Neural-network predictions for materials that may not exist (not simulated directly).

| crystal | symmetry | case | theory | remark | result |
|---|---|---|---|---|---|
| BaGa2O4 | #82 | - | ML-r²SCAN | - | average LTC at room temperature excluding isotope scattering, from r2SCAN Boltzmann transport calculations 1.91 W/(m·K) |
| ordered ZnGaAlSb2Se0.5S0.5 | #156 | (01-18) slab | ML-r²SCAN | - | surface energy 0.49 J/m^2 |
| FeTi on an a-Al2O3 substrate, interfacial oxygen 2 nm⁻² | - | - | ML-r²SCAN | a learned potential made the glass | unrelaxed Wad 3.18 J/m^2 |
| Zr5P3 | P63/mcm | - | ML-LDA | - | K0 161 GPa |
| Sr2LaO3 | P-3m1 | O migration by the interstitial mechanism, path: the easiest | ML-r²SCAN on a learned potential's paths | - | migration energy 0.81 eV |
| ZrCuAu | #123 | - | ML-r²SCAN | - | shear modulus μ 43.1 GPa |
| Ta2Pd3O8 | C2/m | - | ML-r²SCAN | - | K0 135 GPa |
| a-La2Ti2O7 gate dielectric on GaN | - | - | ML-r²SCAN with hybrid band edges | a learned potential made the glass; this method failed a lab check | electron injection barrier 1.40 eV |
| Ba3Ti3O6(YO3)2 | #157 | - | ML-G0W0 with spin-orbit coupling | - | estimated energy gap 4.76 eV |
| C17H19ClN2O3 | #5 | - | ML-r²SCAN+rVV10 | - | valence-band hole effective mass 11.3 m_0 |
| Mo(110) on MoB2(10−14) | - | - | ML-r²SCAN+rVV10 | this method failed a lab check | work of separation 4.62 J/m^2 |
| Co2SiGeS3O3 | #217 | (1 1 0) slab, from the bulk band edges | ML-r²SCAN+U | - | E_vac − E_VBM 6.73 eV |
| 1L PtTe2 contacted by Cd(10-10) | - | - | ML-r²SCAN+rVV10 | - | work per unit area to rigidly separate the interface 0.52 J/m^2 |
| RaCe2MnS5 | I4/mcm | - | ML-r²SCAN and PBEsol+U | - | static dielectric constant 21.0 |
| Cu3AlGa3 | #166 | - | ML-r²SCAN, from the Fermi surface | - | mean intraband plasma frequency 6.94 eV |
| Pt(100) (Fm-3m) contact on BaTiO3(010) (Amm2) | - | - | ML-r²SCAN+rVV10 with HSE06 band edges | this method failed a lab check | Ec − EF at the interface 0.63 eV |
| 1L PdS2 contacted by Rh(111) | - | - | ML-r²SCAN+rVV10 | - | work per unit area to rigidly separate the interface 2.08 J/m^2 |
| Si0.21875Ge0.78125–Sn heterointerface, pseudomorphic on Al0.0625Ga0.9375As(001) | - | - | ML-HSE06 + SOC | this method failed a lab check | valence band offset ΔEv (positive if lower in the second layer) -0.25 eV |
| Y2Sc4Bi3N3 | #47 | - | ML-r²SCAN, quasi-harmonic to first order | - | r²SCAN orientation-averaged coefficient of linear thermal expansion at room temperature 10.6 ×10⁻⁶ K⁻¹ |
| MoO(P2O7) | C2/m | - | ML-r²SCAN+rVV10 | - | valence-band hole effective mass 4.8 m_0 |
| Ni3RuSb3 | #178 | - | ML-r²SCAN+rVV10 | - | estimated energy gap 0.00 eV |
| HfPd | #123 | (0 0 1) slab | ML-r²SCAN | - | E_vac − EF 4.31 eV |
| amorphous indium-hydrogen (58 at.% In and 42 at.% H, 1.643 g/cm3) | - | - | ML-r²SCAN+rVV10 | a learned potential made the glass | formation energy per atom (E_form) 0.02 eV per atom |
| ScAl3(111) (Pm-3m) contact on Ge2Sb2Te5(0001) (P-3m1) | - | - | ML-r²SCAN+rVV10 with HSE06 band edges | this method failed a lab check | Ec − EF at the interface -0.05 eV |